Mn3 Se1 Zr2 (C2/m) was studied in ML-DFT (r2SCAN), where its Debye velocity equals 3.4 km/s. Within ML-r2SCAN+rVV10, a neutral S vacancy in RbAgUS3 (I41) (S-rich) is found to have an unrelaxed defect formation energy of 3.5 eV.